Co₂SnAl intermetallic in Fm3̄m, (111) surface by ML-DFT (r2SCAN) => γ_surf 1.65 J m⁻²
ordered Sr₀.₇₅Ca₀.₂₅O (0001) surface in R3̄c by ML-DFT (r2SCAN) => γ_surf 0.99 J m⁻²